Machine-learning estimates, not calculations

silicon carbide (F-43m, cubic), diffusion of Si-site Cr via Si vacancies, 3C, charge state -2
functional: ML-predicted r²SCAN
migration barrier: 4.1 eV

hafnia (Pca21, orthorhombic), W–Lu complex (W_Hf–Lu_Hf)
functional: surrogate HSE
binding energy (positive if they attract) (Lu_Hf(-1) + W_Hf(-3) → Lu_Hf–W_Hf(-4)): -0.29 eV